Rough figures, taken from calculations and perturbed at random

wurtzite GaN (P6₃mc), Zn-C pair (Zn(Ga)–C(Ga))
functional: approximate HSE06
association energy (E_F at midgap, positive = bound): 0.86 eV

4H-SiC, vacancy-As pair (Va(Si)–As(Si))
functional: approximate HSE06
remark: As_Si–v_Si(+1) can rearrange into a lower defect; As_Si–v_Si can rearrange into a lower defect; v_Si can rearrange into a lower defect
association energy ((As(Si)–Va(Si))[+] from As(Si)[+] + Va(Si)[0], positive = bound): 0.08 eV

ferroelectric orthorhombic HfO₂, Y-La pair (Y(Hf)–La(Hf))
functional: approximate HSE06
association energy ((La(Hf)–Y(Hf))[2−] from La(Hf)[−] + Y(Hf)[−], positive = bound): 0.01 eV

diamond cubic Si (Fd-3m), S on Si's site next to S on Si's site
functional: approximate HSE06
association energy ((S(Si)–S(Si))[2+] from S(Si)[+] + S(Si)[+], positive = bound): 2.06 eV

theta-Al2O3 (C2/m), Hf on Al's site next to interstitial H
functional: approximate HSE06
association energy ((Hf(Al)–Hᵢ)[2+] from Hf(Al)[+] + Hᵢ[+], positive = bound): -0.73 eV

wurtzite AlN (P63mc), Be on Al's site next to Ca on Al's site
functional: approximate HSE06
association energy (neutral defects, positive = bound): 0.14 eV

alpha-quartz SiO₂, Li-Al pair (Liᵢ–Al(Si))
functional: approximate HSE06
remark: some electrons of Al_Si–Li_i(-2) may be the host's own; the host may rearrange around Li_i(-1)
association energy (E_F at the CBM, positive = bound): -0.36 eV